Estimates, from a fitted model

For each compound: ML-estimated electron effective mass [m₀]; ML-estimated dielectric constant; ML-estimated Knoop hardness [GPa]
Hg₀.₉₆Ba₀.₀₄Cr₂Se₄ = 0.161 16 2.5
Sn₀.₉₉Ge₀.₀₄Te (No. 225) = 0.074 190 0.55
mercury(II) nitride = 0.181 15 1.5